A machine-learned model estimated all of the following values to approximate the stated functional; they are not calculations or measurements. Some random noise has been added.

With exchange and correlation described by ML-r2SCAN, the minimum segregation energy (interface minus semiconductor interior, at the most favourable site) for the Na_i defect at an interface site in the NiSb/SiGe(001) stack (remark: an idealized interface) is -2.1 eV.
For one Cu atom in an interstitial position at the interface that Ge(110) forms with Pt (fcc) (remark: an idealized interface), the segregation energy (negative when the best interface site is more stable than a site inside the semiconductor) expected from ML-r2SCAN is -1.70 eV.
The predicted interfacial segregation energy (energy at the preferred interface site, taking the semiconductor interior as zero) for the Ti_i defect sitting between the PtSn film and the Si(110) surface (remark: an idealized interface), using ML-r2SCAN, is -1.93 eV.
In ML-r2SCAN, the dopant segregation energy (positive if the dopant prefers the semiconductor interior to every interface site) associated with an interface between Sb and Ge(001) containing an interstitial H atom (remark: an idealized interface) is about -1.0 eV.
Turning to Fe at an interstitial site at the interface of SiGe(110) with an overlayer of Re (hcp) (remark: an idealized interface), the ML-r2SCAN segregation energy (final minus initial energy as the dopant leaves the semiconductor interior for the best interface site) amounts to -2.7 eV.
We consider the Ru (hcp)/Si(110) interface with the Cl_i defect (remark: an idealized interface), for which the ML-r2SCAN interface segregation energy is -1.92 eV.
For reference, the ML-r2SCAN segregation energy (best interface site versus semiconductor bulk, negative values favour pile-up) for the Ag_i defect at the interface between a-Si<sub>0.6</sub>Ca<sub>0.4</sub>O<sub>1.16</sub>N<sub>0.29</sub> and SiGe(001) (remark: an idealized interface; a learned potential made the glass) is -1.7 eV.
Entry for an interface between LaOs<sub>2</sub> and Si(111) containing a single W interstitial (remark: an idealized interface): ML-r2SCAN segregation energy = -1.86 eV.
Result for B at a site normally held by Si at the junction of Zr<sub>5</sub>Ge<sub>3</sub> and SiGe(001) (remark: an idealized interface), ML-r2SCAN level, segregation energy (dopant energy at the best interface site minus that inside the semiconductor): -1.1 eV.
For a system consisting of the Sr/Si(111) interface with Sb occupying one Si site (remark: an idealized interface), the ML-r2SCAN interfacial segregation energy is about -2.25 eV.
The table lists the ML-r2SCAN interfacial dopant segregation energy for C on a host lattice site at the interface that Si(001) forms with a-Y<sub>0.6</sub>B<sub>0.4</sub>O<sub>1.5</sub> (remark: an idealized interface; a learned potential made the glass) as about -1.7 eV.
The ML-r2SCAN value of the dopant segregation energy (best interface site relative to the semiconductor interior, negative if the interface is preferred) for In substituting for Si at the plane of contact between ReSi and SiGe(001) (remark: an idealized interface) is -0.5 eV.
For Sb at a site normally held by Si at the interface of Si(110) with an overlayer of Y<sub>2</sub>Au (remark: an idealized interface), the ML-r2SCAN interfacial segregation energy (energy at the preferred interface site, taking the semiconductor interior as zero) is -2.0 eV.
